Approximate values from a learned model for real and hypothetical materials (not first-principles results):

Hf3GaAs2Pd3 (11-20) (P3, No. 143) by ML-r2SCAN+rVV10 -> specific surface energy 1.80 J m-2
a-Hf0.63La0.19Lu0.18Ox by ML-r2SCAN+rVV10 (remark: a learned potential made the glass) -> formation energy per atom -3.77 eV atom⁻¹
SrCo2(PO4)2 (C2) by ML-r2SCAN+U -> hole effective mass m_h* 12.8 mₑ
W2Fe4C (012) (Pmmn, No. 59) by ML-r2SCAN meta-GGA -> electron work function 4.52 eV
CuInO2 (P6_3/mmc, No. 194), Co replacing Cu by ML-r2SCAN with HSE06 band edges (remark: further charges may be stable) -> (+1/0) charge transition level above the VBM 0.90 eV
Sc7GaGe4Pd4W3 (I-42m, No. 121) by ML-r2SCAN meta-GGA -> bulk modulus B 131 GPa
Ru4GaAl4Hf (Amm2), (110) surface by ML-RPBE -> RPBE-calculated hydrogen adsorption energy ΔE_H* -0.59 eV
Ta2Al (110) (P4_2/mnm, No. 136) by ML-r2SCAN meta-GGA -> electron work function 4.22 eV
a-Al0.53Si0.32Na0.15Ox by ML-r2SCAN+rVV10 (remark: a learned potential made the glass) -> E-modulus 89 GPa
Ti4VN4 (I4/m, No. 87) by ML-r2SCAN meta-GGA -> bulk modulus B 244 GPa
Ba4Na3Ta3Se14 (P-1) by ML-r2SCAN+rVV10 -> hole effective mass m_h* 2.08 mₑ
Lu2VO5 (Cmcm, No. 63) by ML-r2SCAN meta-GGA (remark: without LO-TO splitting) -> highest Γ-point phonon frequency 784 cm⁻¹
Zr3TiGeN4 (102) (P4_2/mcm, No. 132) by ML-r2SCAN+rVV10 -> electron work function 3.22 eV
LaInO3/YLuO3 on Ba0.5Pb0.5Zr0.25Sn0.75O3(001) by an ML model of a dielectric-dependent hybrid+SOC (remark: this method failed a lab check) -> conduction-band edge of YLuO3 above that of LaInO3 1.73 eV
NbP3O8F4 (P-1, No. 2) by ML-r2SCAN meta-GGA (remark: without LO-TO splitting) -> highest Γ-point phonon frequency 1250 cm⁻¹
HTcO4 (I4_1/a, No. 88) by ML-r2SCAN meta-GGA -> bulk modulus B 15.2 GPa
Ni3Si on CdTe(001) by ML-r2SCAN with HSE06 band edges (remark: this method failed a lab check) -> electron injection barrier 0.46 eV
MoOBr4 (I4, No. 79), S replacing Br by ML-r2SCAN+rVV10 with HSE06 band edges (remark: further charges may be stable) -> (0/-1) charge transition level above the VBM 1.13 eV
Rb3POS3 (Cmc21) by ML-r2SCAN meta-GGA -> clamped-ion dielectric permittivity ε(∞) 3.04
a-SiHfZrOx (Si:Hf:Zr = 43:43:14) by ML-r2SCAN+rVV10 (remark: a learned potential made the glass) -> formation energy per atom -3.35 eV atom⁻¹
B2C18O4F12 (P2_1/c, No. 14) by ML-r2SCAN+rVV10 -> estimated bandgap 1.66 eV
NiSn(LuO3)2 (R-3, No. 148) by ML-r2SCAN+U and HSE06 -> total (electronic + ionic) dielectric constant 16.2
TiRu in contact with O-terminated diamond(110) by ML-r2SCAN with HSE06 band edges (remark: this method failed a lab check) -> electron injection barrier 3.45 eV
NbVMo2B4 (Amm2, No. 38) by ML-r2SCAN meta-GGA -> ΔE_f -0.71 eV atom⁻¹